Rough figures, taken from calculations and perturbed at random

Task: estimate the approximate r2SCAN meta-GGA result for interstitial N (N_{i}) diffusion in monoclinic hafnium dioxide (+3 charge state).
Answer: (1 0 0) in-plane migration barrier 1.5 eV

Q: What does approximate HSE06 hybrid DFT give for interstitial Si (Si_{i}) diffusion in θ-aluminium oxide (+4 charge state) (remark: In r2SCAN a form with the displaced host atom further from the guest, or the host further rearranged, lies up to 0.2 eV below the lowest compact form)?
A: The energy barrier for migration along [0 1 0] is 1.57 eV.

Task: estimate the approximate HSE06 hybrid DFT result for the (P_{C}–V_{C}) defect complex in 4H-carborundum.
Answer: complex binding energy (positive = bound) for P_{C}^{+1} + V_{C}^{+1} -> (P_{C}-V_{C})^{+2} 0.43 eV